Predictions of a model fitted to DFT for real and hypothetical materials

ML-r2SCAN meta-GGA run on YRh3In2 in P63/mmc finished: density of states at the Fermi level = 0.476 per eV per atom
ML-r2SCAN with HSE06 band edges run on TiIr/H-terminated diamond (001) (remark: this method failed a lab check) finished: hole Schottky barrier = 0.79 eV
ML-r2SCAN+rVV10 shifted to the HSE06 gap run on triclinic C8H9ClF3NO in No. 1 finished: photovoltaic efficiency limit of a 0.5 μm film from direct optical transitions = 0.0 %
ML-r2SCAN meta-GGA run on monoclinic Al2Au4Y3 in No. 12 (remark: probably metallic, and in good metals electrons carry most of the heat) finished: minimum lattice thermal conductivity κ_min = 0.579 W/mK
ML-r2SCAN meta-GGA run on Sc4Ta4VSn2Au4 in C2/m finished: imaginary part of the interband dielectric function at 1 eV = 35.4
ML-r2SCAN meta-GGA run on Ca2BeAg3As4 in P-4m2 finished: ⟨ε_2^inter⟩ (800–2500 nm) = 6.5
ML-r2SCAN meta-GGA run on cubic SiBi4Se8 in No. 216 finished: E_g (r2SCAN, no SOC) = 0.86 eV
ML-r2SCAN meta-GGA run on tetragonal Al2Ag6Ca in No. 123 finished: bulk modulus = 79 GPa
ML-r2SCAN meta-GGA run on CaBi2 in I41/amd finished: density of states at the Fermi level = 0.315 per eV per atom
ML-r2SCAN+rVV10 run on tetragonal SnBe2SiAs4 in No. 82 finished: predicted smallest direct band-gap energy E_g,dir = 1.22 eV
ML-r2SCAN meta-GGA run on trigonal Rh4Ru2Cu2Zn in No. 164 finished: saturation magnetization = 0.039 T
ML-r2SCAN+rVV10 shifted to the HSE06 gap run on rhombohedral CdK3Cs3Cl8 in No. 146 finished: E_onset (direct absorption, α = 1/μm) = 5.62 eV
ML-r2SCAN meta-GGA run on trigonal Nb2Al2B4MoPt4C8 in No. 156 finished: compressional wave velocity = 6.70 km/s
ML-r2SCAN+rVV10 run on RbCu4Mg10In5Se20 in I-4 finished: volume = 26.1 A^3/atom
ML-r2SCAN shifted to the HSE06 gap run on rhombohedral calcium carbodiimide in No. 166 finished: birefringence Δn at 589 nm = 0.62
ML-HSE06 hybrid DFT run on orthorhombic ZnAmK2B2F12 in No. 64 finished: sub-bandgap reflectance = 0.0322
ML-r2SCAN meta-GGA run on tetragonal Nb3W2Si in No. 141 finished: mass-specific isochoric heat capacity at 298 K = 0.205 J/g·K
ML-r2SCAN+rVV10 shifted to the HSE06 gap run on rhombohedral SnSrTl2Cl6 in No. 146 finished: E_onset (direct absorption, α = 10/μm) = 4.36 eV
ML-r2SCAN meta-GGA run on rhombohedral Be2SrBaF8 in No. 148, at a temperature of 300 K finished: 50% thermal conductivity accumulation frequency = 42.3 cm^-1
ML-r2SCAN with HSE06 band edges run on orthorhombic dicalcium germanate in No. 74, Mn incorporated on the Ca sublattice, Δμ at the growth limit of lowest defect ΔH_f (remark: further charges may be stable) finished: energy of formation for net charge -1 with the electron chemical potential at the VBM = 5.00 eV
ML-r2SCAN+U run on monoclinic MoScO4(010) surface in No. 15, from the bulk band edges finished: electron affinity = 4.93 eV
ML-r2SCAN+rVV10 with HSE06 band edges run on NbAs (001) on a Mg2GeO4 (110) substrate (remark: this method failed a lab check) finished: hole Schottky barrier = 3.99 eV
ML-r2SCAN meta-GGA run on cubic CuLa4 in No. 221 finished: unscreened intraband plasma energy = 3.55 eV
ML-r2SCAN meta-GGA run on tetragonal Pd8SnNiGa in No. 123 finished: ρ_0λ along the best axis = 17.2 ×10⁻¹⁶ Ω m²